Estimates from a network trained on simulations:

Calculations on a Nb (110) coating on Bi2O3 (010) with ML-r²SCAN+rVV10 with HSE06 band edges yield an n-type Schottky barrier of 1.02 eV.
With ML-hybrid DFT (HSE06), we obtain for the point defect Vac_O in Be10O7N2 (space group P3m1, trigonal) (remark: further charges may be stable) a (1+/0) defect level above the top of the valence band of 2.62 eV.
Calculations on the Rh_Sn + Sn_Rh antisite pair in RhSnIrO6 (space group P42nm, tetragonal) (charge: 0) with ML-DFT (r2SCAN) yield an energy cost of swapping two nearby atoms of -0.04 eV.
With ML-r²SCAN and HSE06, we obtain for Ca2CuMoO6 (space group C2, monoclinic) an optical dielectric constant of 4.39.
Calculations on GaB15Se16 (space group Cm, monoclinic) with ML-hybrid DFT (HSE06) yield a predicted band gap E_g of 2.52 eV.
Calculations on the point defect Vac_O^{×} in SrTmInO4 (space group Pmc21, orthorhombic) (oxygen-rich environment) with ML-DFT (r2SCAN) yield an energy of formation of 4.93 eV.
Calculations on the SrFe2Ge2 (001) surface (space group I4/mmm, tetragonal) with ML-RPBE yield an OH adsorption energy using the revised PBE functional of Hammer, Hansen and Nørskov of -1.18 eV.
With ML-r²SCAN+rVV10, we obtain for the hexagonal Hf (10-10)/cubic MgS (100) interface, fit 2 (remark: this method failed a lab check) a work of separation (WoS) of 1.45 J m⁻².
With ML-r²SCAN with HSE06 band edges, we obtain for HfRh on CdTe(110) (remark: this method failed a lab check) an n-type Schottky barrier of -0.02 eV.
With ML-DFT (r2SCAN), we obtain for the Li3Nb12Re4Os12Ru (212) surface (space group I41/amd, tetragonal) a WF of 4.16 eV.
Calculations on the Ba2LaSbO6 (111) surface (space group C2/m, monoclinic) with ML-DFT (r2SCAN) yield an ionization potential (IP) of 5.39 eV.
Calculations on ZnO (0001) covered by SrVO3 with ML-r²SCAN with HSE06 band edges (remark: this method failed a lab check) yield an n-type Schottky barrier of -0.68 eV.
Calculations on amorphous 31Al2O3·36.6HfO2·22.5SrO·9.9La2O3 with ML-r²SCAN+rVV10 (remark: a learned potential made the glass) yield a formation energy per atom of -3.48 eV per atom.
With ML-HSE06 with spin–orbit coupling, we obtain for In0.5Ga0.5As/Al0.125Ga0.875As0.3125Sb0.6875 on InAs(001) (remark: this method failed a lab check) a valence band step from the second layer to the first layer of -0.30 eV.
Calculations on the TlTaSBr4 (100) surface (space group C2, monoclinic) with ML-r²SCAN+rVV10 yield a γ_surf of 0.16 J m⁻².
With ML-DD-r²SCANH with spin-orbit coupling, we obtain for MgZn4S5 (space group R3m, rhombohedral) a predicted band gap E_g of 4.10 eV.
Calculations on YRuSn (space group P-62m, hexagonal) with ML-DFT (r2SCAN) yield a predicted band gap E_g of 0.00 eV.
With ML-r²SCAN+rVV10, we obtain for an Os (0001) coating on Ta-terminated tungsten carbide-structured TaN (10−11) (remark: this method failed a lab check) an interfacial cleavage energy of 5.23 J m⁻².
Calculations on AlGaN2 (0001) covered by Ca2In with ML-r²SCAN with HSE06 band edges (remark: this method failed a lab check) yield an n-type Schottky barrier of 1.46 eV.
With ML-r²SCAN+rVV10 with HSE06 band edges, we obtain for 1L PbI2 in contact with Pd (100) (remark: this method failed a lab check) an n-type Schottky barrier of 1.00 eV.
With ML-DFT (r2SCAN), we obtain for LiNbMoO6 (space group R3, rhombohedral) a m_h of 3.3 m_e.
Calculations on the Zr6BeB11 (30-34) surface (space group P-62m, hexagonal) with ML-DFT (r2SCAN) yield a WF of 3.88 eV.
With ML-r²SCAN with HSE06's shift, we obtain for amorphous 67.5ZrO2·22.7La2O3·9.8BaO (remark: a learned potential made the glass; this method failed a lab check) a predicted Tauc-plot optical bandgap of 5.21 eV.
With ML-r²SCAN+rVV10, we obtain for Nd2EuIn3O9 (space group P63cm, hexagonal) an enthalpy of formation of -2.75 eV per atom.